Nb2O5 (C2/m), N_{O} defect, in the growth environment that most promotes this defect
functional: ML-r2SCAN with HSE06 band edges
remark: further charges may be stable
defect formation energy at mid-gap: 2.35 eV

Al17O21As3 (P1), Cl_{O} defect, in the growth environment that most promotes this defect
functional: ML-r2SCAN with HSE06 band edges
remark: further charges may be stable
defect formation energy at mid-gap: 1.96 eV

Pd3Nb2Se8 (Pbam), Br_{Se} defect, in the growth environment that most promotes this defect
functional: ML-r2SCAN with HSE06 band edges
remark: further charges may be stable
defect formation energy at mid-gap: 0.43 eV

Be2HgTe3 (Cmc21), Ga_{i} defect
functional: an ML model of the study of a defect (r2SCAN+rVV10, against HSE06's band edges)
remark: further charges may be stable
E_f(defect) at E_F = (E_V + E_C)/2 for the most favorable chemical potentials: 2.72 eV

P2O5 (R-3), O_{P} defect, in the growth environment that most promotes this defect
functional: ML-r2SCAN with HSE06 band edges
remark: further charges may be stable
defect formation energy at mid-gap: 6.19 eV

Zn2CdRb2O4 (P-1), Va_{O} defect, in the growth environment that most promotes this defect
functional: ML-r2SCAN with HSE06 band edges
remark: further charges may be stable
defect formation energy at mid-gap: 0.51 eV

GaPO4 (I41/amd), Fe on Ga's site, in the growth that favours it most
functional: ML-r2SCAN with HSE06 band edges
remark: further charges may be stable
defect formation energy at mid-gap: 0.17 eV

WNb5Li5O18 (P1), O_{i} defect, in the growth environment that most promotes this defect
functional: ML-r2SCAN with HSE06 band edges
remark: further charges may be stable
defect formation energy at mid-gap: 2.36 eV

WAs2S2 (Pc), interstitial H
functional: an ML model of the study of a defect (r2SCAN+rVV10, against HSE06's band edges)
remark: further charges may be stable
E_f(defect) at E_F = (E_V + E_C)/2 for the most favorable chemical potentials: 1.63 eV

TiHf2S6 (C2/m), Te_{S} defect, in the growth environment that most promotes this defect
functional: ML-r2SCAN+rVV10 with HSE06 band edges
remark: further charges may be stable
defect formation energy at mid-gap: 0.41 eV

SbAsS3 (Pnma), interstitial H, in the growth that favours it most
functional: ML-r2SCAN+rVV10 with HSE06 band edges
remark: further charges may be stable
defect formation energy at mid-gap: 0.80 eV

SnGa4O8 (C2/m), H_{i} defect
functional: an ML model of the study of a defect (r2SCAN, against HSE06's band edges)
remark: further charges may be stable
E_f(defect) at E_F = (E_V + E_C)/2 for the most favorable chemical potentials: -0.32 eV

ZrMg4As4 (P-1), Va_{Zr} defect, in the growth environment that most promotes this defect
functional: ML-r2SCAN with HSE06 band edges
remark: further charges may be stable
defect formation energy at mid-gap: 2.19 eV

Sn2Ti6MgBaO18 (P21), Mo_{Ti} defect, in the growth environment that most promotes this defect
functional: ML-r2SCAN with HSE06 band edges
remark: further charges may be stable
defect formation energy at mid-gap: -1.03 eV

AlGa3P4 (P-43m), interstitial Ga, in the growth that favours it most
functional: ML-r2SCAN+rVV10 with HSE06 band edges
remark: further charges may be stable
defect formation energy at mid-gap: 3.29 eV

SiO2 (Pbca), P on Si's site, in the growth that favours it most
functional: ML-r2SCAN with HSE06 band edges
remark: further charges may be stable
defect formation energy at mid-gap: 0.67 eV

SrCa2PbSe4 (P4/mmm), As on Se's site, in the growth that favours it most
functional: ML-r2SCAN with HSE06 band edges
remark: further charges may be stable
defect formation energy at mid-gap: 0.46 eV

Bi2MgSe4 (R-3m), N on Se's site, in the growth that favours it most
functional: ML-r2SCAN+rVV10 with HSE06 band edges
remark: further charges may be stable
defect formation energy at mid-gap: 2.67 eV

ScAgBaO3 (P21/m), F_{O} defect, in the growth environment that most promotes this defect
functional: ML-r2SCAN+rVV10 with HSE06 band edges
remark: further charges may be stable
defect formation energy at mid-gap: 1.29 eV

Ga2CaO4 (P21/c), Fe_{Ga} defect
functional: an ML model of the study of a defect (r2SCAN, against HSE06's band edges)
remark: further charges may be stable
E_f(defect) at E_F = (E_V + E_C)/2 for the most favorable chemical potentials: 0.36 eV

löllingite (FeAs2), S_{As} defect, in the growth environment that most promotes this defect
functional: ML-r2SCAN with HSE06 band edges
remark: further charges may be stable
defect formation energy at mid-gap: 0.27 eV

MgSb4 (P41212), Sb vacancy, in the growth that favours it most
functional: ML-r2SCAN with HSE06 band edges
remark: further charges may be stable
defect formation energy at mid-gap: 1.47 eV

ThCeCa2As4 (P2/m), As_{Ca} defect, in the growth environment that most promotes this defect
functional: ML-r2SCAN+rVV10 with HSE06 band edges
remark: further charges may be stable
defect formation energy at mid-gap: 1.93 eV

Li3GaF6 (Pna21), O on F's site, in the growth that favours it most
functional: ML-r2SCAN with HSE06 band edges
remark: further charges may be stable
defect formation energy at mid-gap: 1.51 eV